Neural-network predictions for known or invented materials:

1. ZrHf5C4 (space group C2/m): ML-r2SCAN meta-GGA r2SCAN plasma frequency 2.77 eV
2. CaBaGe2 (space group Pmm2): ML-r2SCAN meta-GGA plasma frequency ω_p 2.30 eV